* La₂ZnSi₅Ni₁₁ in #2: ML-DFT (r2SCAN) imaginary dielectric function ε_2 (interband only) at 1.25 eV 29.5